Properties predicted by machine learning:

According to ML-r2SCAN meta-GGA, the (0 0 1) face of Hf3Co4Ga4 in Immm has an electron work function of 4.08 eV.

According to ML-r2SCAN meta-GGA, melt-quenched amorphous (In2O3)0.58(Al2O3)0.42 (remark: a learned potential made the glass) has an εs of 12.9.